Pd₈Mg₂Si (Immm)
functional: ML-r2SCAN
transverse sound velocity: 2.28 km/s

Mg₂BaSe₃ (Pm)
functional: ML-r2SCAN+rVV10
transverse sound velocity: 2.18 km/s